Estimates only: a machine-learned model predicted what each named method would give, and no value below is a calculation or measurement. Some random noise has been added.

The surrogate r2SCAN value of the interfacial dopant segregation energy for Ga occupying one Si site at the interface of Sb on Si(001) (remark: an idealized interface) is about -1.04 eV.
According to surrogate HSE06, the binding energy (separated minus paired, all defects neutral) for interstitial O directly beside a single Mn atom replacing Cu in cuprite Cu2O equals 3.1 eV.
In the case of substitutional Na on the Si site with the Na-on-Ge substitution as its nearest neighbour in SiGe, the neutral binding energy (referenced to the two isolated neutral defects, positive if pairing is favoured) from surrogate HSE06 is 2.59 eV.
The predicted pair binding energy (energy of the isolated neutral defects minus that of the neutral pair) for one F atom in an interstitial position in the first coordination shell of the Cl interstitial in HfSiO4 (I41/amd), using surrogate HSE06, is 2.3 eV.
Q: What is the surrogate r2SCAN+rVV10 relaxed adhesion energy (work per area to split the interface, minimized over which surface keeps the impurity) for a layer of Cu(001) on a substrate of ZrO2-ended cubic perovskite-type BaZrO3(001) with 4.5e14 F atoms per square centimetre sandwiched between them (remark: this method failed a lab check: a work of adhesion's change between two substrates)? A: 1.0 J/m2.
The stepwise interstitial binding energy obtained with surrogate HSE06 for an interstitial Ag atom added to a vacancy with three As on neighbouring lattice sites in Si (remark: all defects neutral) is about 3.9 eV.
The surrogate HSE06 value of the pair dissociation energy (energy needed to split the neutral pair into isolated neutral defects) for the nearest-neighbour pair of the W interstitial and substitutional Co on the Ge site in germanium is 2.3 eV.
The value we adopt for the surrogate HSE06 interstitial trapping energy of the complex formed when an extra Zn atom between lattice sites joins a vacancy with two Te on neighbouring lattice sites in Ge (remark: all defects neutral) is 3.4 eV.
For one Bi atom in place of a host Si atom at the Re (hcp)/SiGe(110) interface (remark: an idealized interface), the minimum segregation energy (interface minus semiconductor interior, at the most favourable site) at the surrogate r2SCAN level of theory is -1.1 eV.
If you need the interface segregation energy for Al substituting for Si at the junction of Lu5Si3 and Si(001) (remark: an idealized interface), surrogate r2SCAN gives about -1.08 eV.
For a system consisting of one Cl atom in an interstitial position located at the Si(111)/Sc2Pt boundary (remark: an idealized interface), the surrogate r2SCAN best-site segregation energy is -3.9 eV.
As for CdTe containing Sn at a site normally held by Cd and the Cl_Te substitutional defect as nearest neighbours, the binding energy (cost of moving the two defects far apart, all species neutral) with surrogate HSE06 comes out at 1.3 eV.
In surrogate r2SCAN, the dopant segregation energy (best interface site relative to the semiconductor interior, negative if the interface is preferred) associated with an extra S atom between lattice sites located at the Si(110)/Lu boundary (remark: an idealized interface) is -4.9 eV.
For reference, the surrogate HSE06 pair stabilization energy (energy saved by combining two neutral defects into a neutral complex) for the nearest-neighbour configuration of interstitial S and Re on the Si sublattice in SiGe (F-43m) is 1.2 eV.
Based on surrogate r2SCAN, the relaxed separation work for MnP-type NiSi(111) coated with Pb(001), with an amount of B equivalent to 1.44 ML at the boundary (remark: not checked against measurements) is estimated at about 0.5 J/m².
Applied to O at an interstitial site paired with Ba occupying one Si site at nearest-neighbour distance in SiGe, surrogate HSE06 gives the neutral-state binding energy as 1.1 eV.
